{"formula": "CdBr2 in bilayer form", "xc": "ML-r2SCAN+rVV10", "remark": "this method failed a lab check", "work of adhesion (Wad) [J/m²]": 0.185}
{"formula": "hexagonal Zr2SbN", "sg": "P63/mmc", "case": "N hopping between interstitial positions, path: the easiest", "xc": "ML-r2SCAN on a learned potential's paths", "diffusion barrier [eV]": 1.24}
{"formula": "NbAl3 on ZnSe(110)", "xc": "ML-r²SCAN", "specific interfacial energy [J/m²]": 1.13}
{"formula": "cubic C(111)/β-In2S3(001) stack", "xc": "ML-r2SCAN+rVV10 with HSE06 band edges", "valence band step from In2S3 to C [eV]": 0.10}
{"formula": "Bi2MnPdO6", "sg": "C2/c", "case": "(20-1) surface", "xc": "ML-r2SCAN+U", "surface energy γ [J/m²]": 0.76}
{"formula": "Nb(110)/W2C(111) stack", "xc": "ML-r2SCAN+rVV10", "remark": "this method failed a lab check", "separation work [J/m²]": 4.40}
{"formula": "Al0.6875Ga0.3125As0.9375Sb0.0625/SiGe (Ge content 87.5%) heterostructure, strained to GaAs (001)", "xc": "ML-HSE06 + spin-orbit coupling", "remark": "this method failed a lab check", "valence band step from Si0.125Ge0.875 to Al0.6875Ga0.3125As0.9375Sb0.0625 [eV]": -0.77}
{"formula": "cubic TaIr3(100) on top of rhombohedral CaPdF6(01-12)", "xc": "ML-r2SCAN+rVV10", "remark": "this method failed a lab check", "ideal work of separation (W_sep) [J/m²]": 4.13}
{"formula": "interface between VPd2 and 4H-SiC(0001)", "xc": "ML-r²SCAN", "specific interfacial energy [J/m²]": 1.10}
{"formula": "a-GeSeS (atomic ratio Ge:Se:S = 13:55:32)", "xc": "ML-HSE", "remark": "a learned potential made the glass", "estimated bandgap without tail states [eV]": 2.59}
{"formula": "orthorhombic Pm6CdIn5 intermetallic", "sg": "Immm", "xc": "ML-r²SCAN", "remark": "4f levels left out", "estimated E_gap [eV]": 0.00}
{"formula": "solid solution of bromine in ruthenium at a temperature of 900 K", "xc": "ML-r²SCAN", "free energy of grain boundary segregation [eV]": -1.53}